Neural-network predictions for possibly hypothetical materials (not simulated directly):

| Compound | Space group | Theory | Electron effective mass [m_e] |
|---|---|---|---|
| CsMgP | P4/nmm | ML-r2SCAN+rVV10 | 0.4 |